Estimates for ideal, clean interfaces

| Compound | Functional | Remark | W_sep [J/m^2] |
|---|---|---|---|
| monoclinic Co2Al9(101)/fcc Th(111) | estimated r²SCAN+rVV10 | - | 3 |
| Fm-3m TaC(100) on Fm-3m RbI(100) | estimated r²SCAN+rVV10 | this method failed a lab check: work of separation | 0.4 |
| P6/mmm HfB2(0001) on Pbca HfO2(010) | estimated r²SCAN+rVV10 | this method failed a lab check: work of separation | 3.5 |
| fcc Pb(100)/tetragonal BaO2(001) | estimated r²SCAN+rVV10 | this method failed a lab check: work of separation | 0.5 |
| C15 LuIr2(111)/bcc Ta(111) | estimated r²SCAN+rVV10 | - | 5.2 |
| fcc Cu(100)/rhombohedral Ca2AsI(0001) | estimated r²SCAN+rVV10 | this method failed a lab check: work of separation | 0.4 |
| cubic BaO(100)/cubic LaN(100) | estimated r²SCAN+rVV10 | - | 1.3 |
| bcc Li(100)/fcc Th(111) | estimated r²SCAN+rVV10 | - | 1.2 |